Approximate values: calculated results with some random noise added.

The approximate r2SCAN E_mig along [0 0 1] for migration of the Ga interstitial in β-Si3N4 (charge state +1) is about 0.13 eV.
Question: For the Sb dopant occupying Si site 1 in layer 3 of an amorphous Ti0.50(Si,Ge)0.50 contact to Si0.5Ge0.5 (3 Ge and 1 Si nearest neighbors, sample 7), what is the impurity segregation energy from the bulk in approximate r2SCAN (VASP, relaxed, k points: 4, spin orbit: False)? Answer: -0.79 eV.
Going by approximate r2SCAN, the upper-bound migration energy Em parallel to the (1 0 0) plane for vacancy-assisted diffusion of substitutional Ta on Zr sites in monoclinic ZrO2 (charge state -3) should be 3.32 eV.
Next is F as an interstitial at the interface of Ge on Si(001) (0.84×10¹⁴ per cm²), where approximate r2SCAN puts the E_seg (from bulk Ge) at about -0.01 eV.
The approximate r2SCAN+rVV10 with HSE06 band edges value of the barrier height for electrons going from PtTeS to PtSeS for a PtSeS/PtTeS van der Waals heterostructure is 0.52 eV.
Note on wide sample 6 of the Si/amorphous Ti0.50Si0.50 interface with Al in place of Si at site 5 of layer 1 (surrounded by 1 Ti and 4 Si): electron barrier height shift with approximate r2SCAN (VASP, relaxed) is about 0.1 eV.
With the approximate dielectric-dependent hybrid+SOC functional, the barrier height for holes going from LaIn0.5Lu0.5O3 to LaScO3 for LaIn0.5Lu0.5O3/LaScO3 on LaScO3(001) works out to 0.5 eV.
Within the approximate HSE06 approximation, the E(solute at interface) − E(solute in bulk Si0.5Ge0.5) for Br as an interstitial at the interface of Si0.5Ge0.5 on Si(110) (1.19×10¹⁴ per cm²) (remark: another sort of site lies lower; the alloy is an ordered stand-in) takes the value 0.03 eV.
Going by approximate r2SCAN, the E_seg at the most stable site for Be-doped Ir at 900 K should be -1.19 eV.
